Estimated by a model fitted to DFT

Mg(0001) on Al-ended Ta2AlC(0001) (211 MAX structure)
functional: estimated r2SCAN+rVV10
remark: this method has passed no lab check, and failed one on pairs that react
work of separation: 1.81 J/m²

hexagonal NbN(10-10)/orthorhombic CoB(110) interface
functional: estimated r2SCAN+rVV10
work of separation: 2.92 J/m²

NiAs-type RhTe(10-10)/perovskite CaSnO3(100) interface
functional: estimated r2SCAN+rVV10
remark: this method failed a lab check: work of separation
work of separation: 0.56 J/m²

F-43m LiAlGe(110) on P41212 SiO2(100)
functional: estimated r2SCAN+rVV10
work of separation: 2.19 J/m²

orthorhombic CrB(111)/orthorhombic Cs2Se3(010) interface
functional: estimated r2SCAN+rVV10
remark: this method failed a lab check: work of separation
work of separation: 1.04 J/m²

Pnma YF3(010) on Pa-3 ZnSe2(110)
functional: estimated r2SCAN+rVV10
work of separation: 0.32 J/m²

cubic SrO(100)/CsCl-type TlCl(100) interface
functional: estimated r2SCAN+rVV10
work of separation: 0.41 J/m²

orthorhombic TiSi(001)/tetragonal FePt(101) interface
functional: estimated r2SCAN+rVV10
work of separation: 3.24 J/m²

Fd-3m C(100) on P42/mmc PtS(101)
functional: estimated r2SCAN+rVV10
work of separation: 2.66 J/m²

CaSnO3(001)–Bi(0001) interface
functional: estimated r2SCAN+rVV10
remark: this method failed a lab check: a work of adhesion's change between two substrates
work of separation: 0.47 J/m²

orthorhombic Hf3AlN(001)/orthorhombic Bi2O2S(110) interface
functional: estimated r2SCAN+rVV10
remark: this method failed a lab check: work of separation
work of separation: 2.54 J/m²

TaN(11-20) (P-6m2)/foordite SnNb2O6(100) interface
functional: estimated r2SCAN+rVV10
remark: this method failed a lab check: work of separation
work of separation: 2.37 J/m²

L10 MnPt(110)/orthorhombic TiSi(210) interface
functional: estimated r2SCAN+rVV10
work of separation: 3.34 J/m²

MAX-phase V2GaC(0001)/SiO2(101) (P41212) interface
functional: estimated r2SCAN+rVV10
remark: this method failed a lab check: work of separation
work of separation: 3.18 J/m²

Fm-3m HfC(100) on P63/mmc MoSe2(0001)
functional: estimated r2SCAN+rVV10
remark: this method failed a lab check: work of separation
work of separation: 0.5 J/m²

cubic Nb3Sn(100)/monoclinic HfS3(001) interface
functional: estimated r2SCAN+rVV10
remark: this method failed a lab check: work of separation
work of separation: 2.34 J/m²

trigonal Se(10-10)/palmierite-type Ba3P2O8(0001) interface
functional: estimated r2SCAN+rVV10
work of separation: 0.35 J/m²

cubic Fe(111)/trigonal MgO2H2(0001) interface
functional: estimated r2SCAN+rVV10
remark: this method failed a lab check: work of separation
work of separation: 0.45 J/m²

Pnma NiGe(001) on I4/m Ga2Te5(121)
functional: estimated r2SCAN+rVV10
remark: this method failed a lab check: work of separation
work of separation: 1.09 J/m²

L12 ThRh3(100)/CsCl-type HoHg(100) interface
functional: estimated r2SCAN+rVV10
work of separation: 4.29 J/m²

Pm-3m YZn(100) on P63/mmc BaAgSb(0001)
functional: estimated r2SCAN+rVV10
remark: this method failed a lab check: work of separation
work of separation: 0.62 J/m²

tetragonal W5Si3(100)/rock-salt PaN(100) interface
functional: estimated r2SCAN+rVV10
work of separation: 2.93 J/m²

Pnnm Ti2Se(010) on Fm-3m Cu(111)
functional: estimated r2SCAN+rVV10
work of separation: 2.64 J/m²

Fd-3m LaMg2(100) on I-42d AgGaSe2(101)
functional: estimated r2SCAN+rVV10
remark: this method failed a lab check: work of separation
work of separation: 2.21 J/m²